Estimated by a model fitted to DFT

α-Al2O3, Be on Al's site next to interstitial F / surrogate HSE06 (remark: shallow levels aren't counted) / ε(-1/-2) − E_V 2.72 eV
m-ZrO2, Fe_Zr substitutional defect adjacent to substitutional N on the O site / estimated HSE06 / binding energy of the +4 complex 1.61 eV
hafnon, HfSiO4, B at a Hf site paired with a Zn atom occupying a Si site / ML-HSE06 / energy gain upon B_Hf(-1) + Zn_Si(0) → B_Hf–Zn_Si(-1) 1.56 eV
alpha-quartz SiO2 in P3221, Hf_Si-Te_O complex / ML-estimated HSE06 / binding energy (positive if they attract) (Fermi level at mid-gap) 0.44 eV
wurtzite AlN, Mn_Al-W_Al pair / surrogate HSE06 (remark: shallow levels aren't counted) / thermodynamic charge transition level (-1/-2) from the valence band 5.33 eV
wurtzite BeO, 0 state of the interstitial Ru atom / ML-HSE06 / migration barrier 1.05 eV
wurtzite GaN, Sc_Ga-Cl_i pair / estimated HSE06 (remark: shallow levels aren't counted) / 0/-1 thermodynamic level (from VBM) 2.47 eV
3C-SiC in F-43m, Sr at a site normally held by Si in the first coordination shell of C occupying one Si site / ML-HSE06 / binding energy when E_F lies at the valence band's top 1.23 eV